Machine-learning estimates, not calculations

- Pm-3m ScRh3(100) on Fm-3m SrO(100): ML-estimated r2SCAN+rVV10 (remark: this method failed a lab check: work of separation) work of separation W_sep 1.25 J/m^2